Surrogate-model predictions

- 4H-SiC, nearest-neighbor pair of a Ru atom occupying a Si site and O substituting for Si: ML-estimated HSE06 (remark: shallow levels aren't counted) (+3/+2) level measured from the valence band maximum 0.08 eV
- zinc-blende SiGe, Ge_Si-P_Ge pair, an ordered alloy: ML-estimated HSE06 (remark: shallow levels aren't counted) ε(0/-1) − E_V 1.03 eV
- α-quartz SiO2, Si_O-Fe_i complex: surrogate HSE06 (remark: shallow levels aren't counted) thermodynamic charge transition level (+2/+1) from the valence band 1.99 eV
- monoclinic ZrO2 (P21/c), Zn_Zr-V_O pair: ML-predicted HSE06 (remark: shallow levels aren't counted) ε(+2/0) referenced to the valence band edge 0.89 eV
- monoclinic HfO2, Re on Hf's site next to a vacancy of Hf: estimated HSE06 (remark: shallow levels aren't counted) thermodynamic charge transition level (+3/+2) from the valence band 0.88 eV
- diamond cubic Si, Be at an interstitial site next to Pt substituting for Si: surrogate HSE06 (remark: shallow levels aren't counted) energy of the +2/+1 transition above the valence band top 0.16 eV
- HfZrO4 (Pc), Ca atom occupying a Zr site beside a Be_Zr substitution, an ordered alloy: estimated HSE06 (remark: shallow levels aren't counted) ε(0/-1) above the valence band maximum 1.31 eV
- bixbyite Y2O3, nearest-neighbor pair of an O interstitial and an extra, interstitial K atom: estimated HSE06 (remark: shallow levels aren't counted) transition level above valence band (+2/+1) 0.47 eV
- alpha-Al2O3 (R-3c), C occupying one Al site adjacent to the Ag-on-Al substitution: ML-HSE06 (remark: shallow levels aren't counted) thermodynamic charge transition level (-2/-3) from the valence band 5.79 eV
- cubic BN, first-neighbour pair formed by C at a site normally held by B and Cl at a site normally held by N: ML-HSE06 (remark: shallow levels aren't counted) ε(+3/+1) referenced to the valence band edge 2.58 eV
- zinc-blende GaAs, Mn_Ga substitutional defect next to Ni at an interstitial site: surrogate HSE06 (remark: shallow levels aren't counted) thermodynamic 0/-1 level above the valence band 0.56 eV
- wurtzite BeO, Ba replacing a Be atom paired with W in place of one Be atom: ML-predicted HSE06 (remark: shallow levels aren't counted) transition level above valence band (-1/-2) 7.96 eV
- zinc-blende GaP, Ge on Ga's site next to Nb on Ga's site: ML-estimated HSE06 (remark: shallow levels aren't counted) thermodynamic +1/0 level above the valence band 1.8 eV
- bixbyite In2O3 (Ia-3), nearest-neighbor pair of niobium substituting for indium and gallium at an oxygen site: ML-estimated HSE06 (remark: shallow levels aren't counted) +5/+2 charge-state transition energy above the VBM 1.33 eV
- MgO (Fm-3m), Na_Mg-C_i pair: surrogate HSE06 (remark: shallow levels aren't counted) ε(-2/-3) − E_V 5.83 eV
- wurtzite GaN, one Cr atom in an interstitial position paired with As on the N sublattice at nearest-neighbour distance: ML-predicted HSE06 (remark: shallow levels aren't counted) transition level above valence band (+3/+2) 0.67 eV
- zinc-blende ZnTe, Ag on the Zn sublattice in the first coordination shell of the S-on-Te substitution: ML-estimated HSE06 (remark: shallow levels aren't counted) transition level above valence band (0/-1) 0.24 eV